Predictions of a model fitted to DFT for real and hypothetical materials (not simulated directly)

Formula, Space group, Theory, Electron effective mass [mₑ]
ordered Hg0.5Zn0.5S, Pna2_1, ML-r2SCAN+rVV10, 0.13